Machine-learning estimates, not calculations

{"formula": "alpha-Al2O3", "sg": "R-3c", "case": "boron replacing an aluminum atom next to zinc substituting for aluminum", "xc": "surrogate HSE06", "charge-conserving binding energy for B_Al(+1) + Zn_Al(0) → B_Al–Zn_Al(+1) [eV]": 0.58}
{"formula": "monoclinic HfO2", "sg": "P21/c", "case": "Fe at an interstitial site directly beside the Zr-on-Hf substitution", "xc": "estimated HSE06", "binding energy for Zr_Hf(0) + Fe_i(+4) → Zr_Hf–Fe_i(+4) [eV]": 0.08}